Wherever a method is named below, the value is a machine-learned estimate of what it would give, not a calculation or measurement. Some random noise has been added.

With ML-HSE06, the complex binding energy (sum of the two neutral formation energies minus that of the neutral pair) for the first-neighbour pair formed by the Fe-on-Ge substitution and a substitutional In atom in Ge is about 0.2 eV.
System: the defect in germanium made by adding Pd at an interstitial site to a single SnV defect (remark: all defects neutral); functional: ML-HSE06; incremental interstitial binding energy: 2.4 eV.
Property: neutral binding energy (referenced to the two isolated neutral defects, positive if pairing is favoured); system: an extra Hf atom between lattice sites and substitutional Be side by side in Ge; ML-HSE06 value: 1.7 eV.
For a single B atom replacing Ge and an interstitial Fe atom in adjacent positions in the germanium lattice, the ML-HSE06 neutral-state binding energy is 1.10 eV.
In ML-HSE06, the pair stabilization energy (energy saved by combining two neutral defects into a neutral complex) associated with the H-on-Ge substitution in the first coordination shell of Ti at an interstitial site in germanium is 2.5 eV.
Within the ML-HSE06 approximation, the binding energy (drop in energy from two distant neutral defects to one neutral pair) for the Co interstitial and Ca occupying one Si site on neighbouring sites in SiGe, ordered as zinc blende (the real alloy is random) takes the value 2.01 eV.
ML-HSE06 binding energy (energy released when two neutral defects form a neutral pair) for one C atom in place of a host Ge atom as a nearest neighbour of Cd at a site normally held by Ge in SiGe, ordered as zinc blende (the real alloy is random): about 0.8 eV.
The ML-HSE06 number for the binding energy (neutral pair relative to its separate neutral parts, positive if bound) of Na substituting for Ge directly beside an extra Ta atom between lattice sites in Ge (Fd-3m) is about 2.65 eV.
Next is germanium containing an interstitial Mo atom attached to a vacancy whose nearest neighbours include four N (remark: all defects neutral), where ML-HSE06 puts the incremental interstitial binding energy at 1.7 eV.
The entry for the 1NN complex of a single Fe interstitial with a single F atom replacing Ge in Ge (remark: all defects neutral) records the ML-HSE06 defect-pair binding energy as 2.3 eV.
ML-HSE06 neutral binding energy (referenced to the two isolated neutral defects, positive if pairing is favoured) for S substituting for Si directly beside an interstitial Hf atom in SiGe: about 1.57 eV.
If ML-HSE06 is used for the nearest-neighbour pair of Cl on a host lattice site and Li on a host lattice site in Si, the resulting binding energy (separated minus paired, all defects neutral) is about 3.47 eV.
The table lists the ML-HSE06 pair binding strength (energy by which the neutral pair lies below its separate neutral constituents) for the Ru_Ge substitutional defect and the Br_Ge substitutional defect in adjacent positions in the SiGe, ordered as zinc blende (the real alloy is random) lattice as 1.5 eV.
